Calculated results with some random noise added

Q: What does approximate HSE06 give for aluminum replacing a hafnium atom next to yttrium on the hafnium site in monoclinic HfO2?
A: The complex binding energy with E_F at the conduction band's bottom is 0.33 eV.